Surrogate-model predictions

According to ML-estimated r2SCAN+rVV10, Pmmn Cu3Al(021) on I-42d AgGaS2(110) (remark: this method failed a lab check: work of separation) has an interfacial work of separation of 1.52 J m-2. According to ML-estimated r2SCAN+rVV10, monoclinic Pt5Se4(001) deposited on orthorhombic Zr3AlN(010) has an interfacial work of separation of 3.52 J m-2. At the ML-estimated r2SCAN+rVV10 level, hexagonal BaAgP(10-10) deposited on cubic CaTe(100) shows an interfacial work of separation of 0.73 J m-2. At the ML-estimated r2SCAN+rVV10 level, fluorite-type NiSi2(110) deposited on orthorhombic YGe(010) shows an interfacial work of separation of 2.14 J m-2. At the ML-estimated r2SCAN+rVV10 level, hexagonal Pt2B(0001) deposited on tetragonal ZrSiS(001) shows an interfacial work of separation of 1.74 J m-2. According to ML-estimated r2SCAN+rVV10, A15 Nb3Au(111) deposited on cubic CoSi2(111) has an interfacial work of separation of 4.16 J m-2. At the ML-estimated r2SCAN+rVV10 level, cubic LuMg(100) deposited on orthorhombic BaI2(001) (remark: this method failed a lab check: work of separation) shows an interfacial work of separation of 0.68 J m-2. According to ML-estimated r2SCAN+rVV10, X1 oxyorthosilicate-structured La2SiO5(−101) with a Mg(0001) overlayer (remark: this method failed a lab check: a work of adhesion's change between two substrates) has an interfacial work of separation of 0.78 J m-2. According to ML-estimated r2SCAN+rVV10, tetragonal Sn(100) deposited on rhombohedral SbI3(0001) (remark: this method failed a lab check: work of separation) has an interfacial work of separation of 0.32 J m-2. At the ML-estimated r2SCAN+rVV10 level, orthorhombic ZrGeTe4(010) deposited on cubic AlAs(110) shows an interfacial work of separation of 0.35 J m-2. According to ML-estimated r2SCAN+rVV10, cubic LaCd(100) deposited on β-Mo2N(101) has an interfacial work of separation of 3.33 J m-2. According to ML-estimated r2SCAN+rVV10, cubic TiPtGe(100) deposited on monoclinic As2Se3(010) has an interfacial work of separation of 1.1 J m-2. According to ML-estimated r2SCAN+rVV10, I4/mmm WSi2(001) on Pm-3m TiIr3(100) has an interfacial work of separation of 5.37 J m-2. According to ML-estimated r2SCAN+rVV10, Fm-3m Al(111) on Fm-3m Cs2SnCl6(100) (remark: this method failed a lab check: work of separation) has an interfacial work of separation of 0.2 J m-2. At the ML-estimated r2SCAN+rVV10 level, P63mc MoN(10-10) on Pca21 ZrO2(100) (remark: this method failed a lab check: work of separation) shows an interfacial work of separation of 1.85 J m-2. According to ML-estimated r2SCAN+rVV10, Os(0001) on Ti-ended Ti2AlC(0001) (211 MAX structure) (remark: this method has passed no lab check, and failed one on pairs that react) has an interfacial work of separation of 5.77 J m-2. According to ML-estimated r2SCAN+rVV10, P63/mmc NiAs(10-10) on F-43m BN(110) (remark: this method failed a lab check: work of separation) has an interfacial work of separation of 0.69 J m-2. At the ML-estimated r2SCAN+rVV10 level, tetragonal HfO2(100) deposited on trigonal MgBe2N2(0001) shows an interfacial work of separation of 1.74 J m-2. According to ML-estimated r2SCAN+rVV10, cubic SrMg(111) deposited on orthorhombic V2C(010) has an interfacial work of separation of 2.63 J m-2. According to ML-estimated r2SCAN+rVV10, B2 PrMg(100) deposited on PbFCl-type LaSF(101) (remark: this method failed a lab check: work of separation) has an interfacial work of separation of 1.74 J m-2. At the ML-estimated r2SCAN+rVV10 level, bcc K(100) deposited on cubic AuZn(110) shows an interfacial work of separation of 1.08 J m-2. At the ML-estimated r2SCAN+rVV10 level, D88 Ti5Si3(10-10) deposited on cubic LaPd3(111) shows an interfacial work of separation of 3.13 J m-2. According to ML-estimated r2SCAN+rVV10, tetragonal FePt(001) deposited on body-centered tetragonal In(110) has an interfacial work of separation of 2.93 J m-2. At the ML-estimated r2SCAN+rVV10 level, Fd-3m TiW(111) [bcc (111)] on P6322 Ni3N(0001) shows an interfacial work of separation of 5.77 J m-2. At the ML-estimated r2SCAN+rVV10 level, B2 TbMg(110) deposited on cubic Bi2Sn2O7(110) (remark: this method failed a lab check: work of separation) shows an interfacial work of separation of 3.57 J m-2. According to ML-estimated r2SCAN+rVV10, hexagonal Ho(0001) deposited on rhombohedral RbLuS2(10-14) (remark: this method failed a lab check: work of separation) has an interfacial work of separation of 1.09 J m-2. According to ML-estimated r2SCAN+rVV10, fcc Cu(111) deposited on cubic Rb2Se(111) (remark: this method failed a lab check: work of separation) has an interfacial work of separation of 0.38 J m-2. According to ML-estimated r2SCAN+rVV10, tetragonal TaMoN(001) deposited on B2 YAg(110) has an interfacial work of separation of 1.97 J m-2. According to ML-estimated r2SCAN+rVV10, NaCl-type NdTe(100) deposited on cubic CoSi(100) has an interfacial work of separation of 2.22 J m-2. At the ML-estimated r2SCAN+rVV10 level, hexagonal Ta2GaC(0001) deposited on tetragonal Hf2Ge(211) shows an interfacial work of separation of 4.49 J m-2. At the ML-estimated r2SCAN+rVV10 level, orthorhombic Ag3AsS4(010) deposited on monoclinic PrNbO4(22-1) shows an interfacial work of separation of 0.76 J m-2. According to ML-estimated r2SCAN+rVV10, Pm-3m VTc(110) on Pm-3m Ba3SnO(100) has an interfacial work of separation of 2.21 J m-2.